Estimated by a model fitted to DFT

| Crystal | Method | Remark | Result |
|---|---|---|---|
| FeAl3Si2(110) grown on CaCd2Sb2(0001) | ML-predicted r²SCAN+rVV10 | this method failed a lab check: work of separation | separation work 1.3 J/m² |
| Pbcn V2C(010) on C2/c YNbO4(22-1) | ML-predicted r²SCAN+rVV10 | this method failed a lab check: work of separation | separation work 2.5 J/m² |
| NiSb(10-10) grown on Sm(0001) | ML-predicted r²SCAN+rVV10 | - | separation work 2.5 J/m² |
| P63/mcm Zr5Si3(10-10) on Pnma PrScO3(001) | ML-predicted r²SCAN+rVV10 | this method failed a lab check: work of separation | separation work 2.4 J/m² |
| ZrB2(10-11) grown on PtCoO2(01-12) | ML-predicted r²SCAN+rVV10 | - | separation work 3.3 J/m² |
| InAs(100) grown on Te(10-10) | ML-predicted r²SCAN+rVV10 | - | separation work 0.6 J/m² |
| Ag(100) grown on PrOBr(001) | ML-predicted r²SCAN+rVV10 | this method failed a lab check: work of separation | separation work 0.4 J/m² |
| K2SiF6(110) grown on NaMgF3(001) | ML-predicted r²SCAN+rVV10 | - | separation work 0.5 J/m² |
| TbZn(100) grown on BaNb4O6(001) | ML-predicted r²SCAN+rVV10 | - | separation work 2.4 J/m² |
| NiMnSb(111) grown on Y5Ge3(0001) | ML-predicted r²SCAN+rVV10 | - | separation work 2.4 J/m² |
| Al(001)/NbSi2(11−21) (C40 structure) interface | ML-predicted r²SCAN+rVV10 | this method has passed no lab check, and failed one on pairs that react | ideal work of separation (W_sep) 2.6 J/m² |
| Ni2B(110) grown on Zr3GeO8(001) | ML-predicted r²SCAN+rVV10 | this method failed a lab check: work of separation | separation work 1.7 J/m² |
| CaCl2(110) grown on MoO3(100) | ML-predicted r²SCAN+rVV10 | - | separation work 0.3 J/m² |
| Pmmn Ag3Sn(001) on Imm2 SrSi6N8(110) | ML-predicted r²SCAN+rVV10 | this method failed a lab check: work of separation | separation work 1.7 J/m² |
| YTaO4(001) grown on ZnPtF6(01-12) | ML-predicted r²SCAN+rVV10 | - | separation work 1.1 J/m² |
| Bi2GeTe4(0001) grown on KInTe2(100) | ML-predicted r²SCAN+rVV10 | - | separation work 0.2 J/m² |